Surrogate-model predictions

C (Fd-3m), S on C's site next to Se on C's site / estimated HSE (remark: shallow levels aren't counted) / E(+1/0) - E_VBM: 2.83 eV
wurtzite AlN (P63mc), Ba on Al's site next to P on N's site / ML-estimated HSE (remark: shallow levels aren't counted) / E(+4/+3) - E_VBM: 0.4 eV
wurtzite GaN, interstitial F atom adjacent to C incorporated on the Ga sublattice / surrogate HSE (remark: shallow levels aren't counted) / E(+2/+1) - E_VBM: 0.46 eV
monoclinic ZrO2 (P21/c), As on Zr's site next to Hf on Zr's site / surrogate HSE (remark: shallow levels aren't counted) / E(+1/−1) - E_VBM: 3.15 eV
monoclinic HfO2 (P21/c), Nb on Hf's site next to interstitial F / estimated HSE (remark: shallow levels aren't counted) / acceptor ionization energy (0/−1): 3.97 eV
zinc-blende GaAs (F-43m), P on As's site next to interstitial Ni / surrogate HSE (remark: shallow levels aren't counted) / E(+1/0) - E_VBM: 0.16 eV
cubic In2O3, S incorporated on the O sublattice adjacent to Ge incorporated on the In sublattice / ML-predicted HSE (remark: shallow levels aren't counted) / E(+7/+5) - E_VBM: 0.41 eV
beta-Ga2O3 (C2/m), In on Ga's site next to Re on Ga's site / estimated HSE (remark: shallow levels aren't counted) / E(+2/+1) - E_VBM: 2.48 eV